These calculated values have been blurred a little, so none is exact

At the approximate r2SCAN level, Br atom at an interstitial site, q = +1 in Al2O3 (θ-phase) shows a migration barrier (along [0 1 0]) of 0.61 eV.
According to approximate HSE06, a vacancy left by a missing B atom paired with the S-on-N substitution at nearest-neighbour distance in c-BN has a fixed-charge binding energy for S_N(+1) + v_B(0) → S_N–v_B(+1) of 2.24 eV.
At the approximate HSE06 level, the Al_In-N_O complex in bixbyite In2O3 shows a complex binding energy, Al_In(0) + N_O(0) → Al_In–N_O(0) of 0.32 eV.
At the approximate HSE06 level, Br in interstitial configuration with charge -1 in quartz-type GeO2 shows a hopping barrier for long-range diffusion (along [0 0 1]) of 0.02 eV.
According to approximate HSE06, Mg substituting for Ga in the first coordination shell of one Ge atom in place of a host Ga atom in β-Ga2O3 has a thermodynamic charge transition level (+1/0) from the valence band of 0.69 eV.
At the approximate HSE06 level, one Y atom in place of a host Hf atom and a single Sc atom replacing Hf on neighbouring sites in monoclinic HfO2 [P21/c] shows a pair binding energy (Sc_Hf(-1) + Y_Hf(-1) → Sc_Hf–Y_Hf(-2)) of -0.64 eV.
At the approximate HSE06 level, a single Si vacancy with a single Ge atom replacing Si as its nearest neighbour in alpha-quartz SiO2 (remark: Ge_Si–v_Si(-2) can rearrange into a lower defect; Ge_Si–v_Si(-2) may not be converged; Ge_Si–v_Si(-4) has rearranged away from the named sites; Ge_Si–v_Si(-4) may not be converged; Ge_Si–v_Si can rearrange into a lower defect) shows a -2/-4 thermodynamic level below the CBM of 2.34 eV.
At the approximate HSE06 level, S on the Ge site paired with a vacancy on the Ge site in germanium shows an energy gain upon S_Ge(+2) + v_Ge(-1) → S_Ge–v_Ge(+1) of 2.08 eV.
According to approximate HSE06, the 1NN complex of the C-on-O substitution with La occupying one Zr site in HfZrO4 [Pc] (an ordered alloy) has a binding energy, neutral complex from neutral partners of 2.84 eV.
At the approximate HSE06 level, a complex of F at an interstitial site and an interstitial O atom at nearest-neighbour separation in 4H-SiC shows an energy gain upon F_i(+1) + O_i(0) → F_i–O_i(+1) of 1.54 eV.
At the approximate HSE06 level, N on S's site next to a vacancy of S in 2H-WS2 [P63/mmc] shows an energy lowering upon pairing, N_S(0) + v_S(0) + h⁺ → N_S–v_S(+1) of 1.25 eV.
According to approximate HSE06, S replacing a C atom in C [Fd-3m] has a CBM-referenced depth of ε(+2/+1) of 2.62 eV.
At the approximate HSE06 level, a nearest-neighbor pair of titanium on the silicon site and carbon substituting for silicon in β-Si3N4 shows a binding energy (positive if they attract) (Fermi level at the valence band's top) of 0.61 eV.
According to approximate HSE06, an interstitial F atom immediately neighbouring an empty Ga lattice site in wurtzite GaN (remark: v_Ga–F_i(0) can rearrange into a lower defect; v_Ga–F_i can rearrange into a lower defect) has a transition level below conduction band (+1/0) of 2.53 eV.
At the approximate HSE06 level, a nearest-neighbor pair of interstitial hydrogen and a La_Zr substitution in monoclinic ZrO2 shows a binding energy at E_F = the conduction band's bottom of -0.01 eV.
According to approximate HSE06, the Cl_S-F_S complex in molybdenite (MoS2) [P63/mmc] (remark: Cl_S–F_S(+2) has its parts in two layers) has a ε(+2/+1) − E_V of 0.19 eV.
At the approximate r2SCAN level, the Cu interstitial carrying total charge +1 in TiO2 [I41/amd] (anatase) shows a migration barrier (in all three dimensions) of 0.68 eV.
At the approximate HSE06 level, B on Al's site next to Y on Al's site in wurtzite AlN shows a binding energy (positive if they attract) (Fermi level at the valence band's top) of 0.98 eV.
At the approximate HSE06 level, Si on Ga's site next to a vacancy of Ga in InGaZnO4 [P2/m] (an ordered alloy) (remark: the host may rearrange around Si_Ga–v_Ga(+1); Si_Ga–v_Ga can rearrange into a lower defect; the host may rearrange around v_Ga(0); v_Ga can rearrange into a lower defect) shows a binding energy for E_F pinned at the valence band's top of 0.87 eV.
According to approximate HSE06, a N_O substitution beside aluminum replacing a magnesium atom in MgO [Fm-3m] (remark: Al_Mg–N_O(+4) may not be converged) has a (+4/+2) level measured from the valence band maximum of -0.05 eV.
At the approximate HSE06 level, a single Al vacancy paired with Mg occupying one Al site at nearest-neighbour distance in rhombohedral LaAlO3 (remark: the host may rearrange around Mg_Al–v_Al(+2); the host may rearrange around Mg_Al–v_Al(0)) shows a distance of the +2/0 level below the conduction band of 5.38 eV.
At the approximate HSE06 level, a nearest-neighbor pair of Zr replacing a Sc atom and Al substituting for Sc in bixbyite Sc2O3 shows a reaction energy gain for Al_Sc(0) + Zr_Sc(-1) → Al_Sc–Zr_Sc(-1) of 0.14 eV.
According to approximate HSE06, Zn-site Si with an adjacent Zn vacancy [0] in ZnO (wurtzite) has a migration barrier (within the (0 0 1) plane) of 3.05 eV.
At the approximate HSE06 level, a complex of an empty O lattice site and an empty O lattice site at nearest-neighbour separation in orthorhombic Si2N2O shows a binding energy for all-neutral constituents of 0.32 eV.
According to approximate HSE06, C on As's site next to interstitial H in CuAu-I ordered InGaAs2 [P-4m2] (an ordered alloy) has a reaction energy gain for C_As(-1) + H_i(+1) → C_As–H_i(0) of 1.39 eV.
According to approximate HSE06, a nearest-neighbor pair of O substituting for Se and an O atom occupying a Se site in bulk 2H-WSe2 has a binding energy evaluated at the conduction band's bottom of 0.26 eV.
According to approximate HSE06, the B_Si-La_Hf pair in zircon-type HfSiO4 has a ε(0/-1) referenced to the valence band edge of 1.51 eV.
At the approximate HSE06 level, Mg at a site normally held by Ga in the first coordination shell of a single Ga vacancy in zinc-blende GaAs [F-43m] (remark: Mg_Ga–v_Ga can rearrange into a lower defect) shows an energy of the -3/-4 transition above the valence band top of 1.59 eV.
According to approximate HSE06, the B_Si-Sb_Si pair in silicon has a pair binding energy for a Fermi level at the valence band's top of 0.31 eV.
At the approximate HSE06 level, the Si_B-Si_B pair in cubic BAs shows a (+1/0) level measured from the valence band maximum of 1.41 eV.
At the approximate HSE06 level, Be on Al's site next to Be on Al's site in B3 AlAs shows a position of the 0/-1 level above the VBM of 0.78 eV.
According to approximate HSE06, the Co interstitial carrying total charge +1 in zinc-blende ZnTe (unpaired electrons: 2) (remark: The search reached its limit of time before it had tried every likely hop, so a lower path is likelier than usual) has a kinetic barrier to long-range diffusion (in all three dimensions) of 0.23 eV.